{"formula": "RhHfN", "sg": "P4/nmm", "xc": "ML-r2SCAN", "bulk resistivity at room temperature [μΩ cm]": 21.0}
{"formula": "ordered Zr0.5Ti0.5C", "sg": "R-3m", "xc": "ML-PBEsol", "bulk resistivity at room temperature [μΩ cm]": 14.0}
{"formula": "Sc2Te", "sg": "P4/mcc", "xc": "ML-r2SCAN", "bulk resistivity at room temperature [μΩ cm]": 71}
{"formula": "Hf6OC", "sg": "R-3", "xc": "ML-r2SCAN", "bulk resistivity at room temperature [μΩ cm]": 55}
{"formula": "Ni2LaSi2", "sg": "C2/m", "xc": "ML-r2SCAN", "bulk resistivity at room temperature [μΩ cm]": 27.7}
{"formula": "CuHf10Sb5", "sg": "P3m1", "xc": "ML-PBEsol + SOC", "bulk resistivity at room temperature [μΩ cm]": 62}
{"formula": "Be4Ir", "sg": "I4/m", "xc": "ML-r2SCAN", "bulk resistivity at room temperature [μΩ cm]": 17.0}
{"formula": "V2HfSr", "sg": "Fm-3m", "xc": "ML-PBEsol + SOC", "bulk resistivity at room temperature [μΩ cm]": 65}
{"formula": "GaHgPt5", "sg": "P4/mmm", "xc": "ML-PBEsol + SOC", "bulk resistivity at room temperature [μΩ cm]": 20.4}
{"formula": "Ag4MgSr2Ge3", "sg": "P-4m2", "xc": "ML-r2SCAN", "bulk resistivity at room temperature [μΩ cm]": 24.9}
{"formula": "Ag4Fe", "sg": "I4/mmm", "xc": "ML-r2SCAN", "bulk resistivity at room temperature [μΩ cm]": 4.02}
{"formula": "HfB12", "sg": "Fm-3m", "xc": "ML-r2SCAN", "bulk resistivity at room temperature [μΩ cm]": 23.2}
{"formula": "Ni4CoBe8", "sg": "Pbam", "xc": "ML-r2SCAN", "bulk resistivity at room temperature [μΩ cm]": 10.1}
{"formula": "Pt5Y", "sg": "P6/mmm", "xc": "ML-PBEsol", "bulk resistivity at room temperature [μΩ cm]": 22.6}
{"formula": "Dy2Ac3Ge8S", "sg": "P4/mbm", "xc": "ML-r2SCAN", "bulk resistivity at room temperature [μΩ cm]": 69}
{"formula": "Sc2Mn3Si", "sg": "P63/mmc", "xc": "ML-r2SCAN", "bulk resistivity at room temperature [μΩ cm]": 72}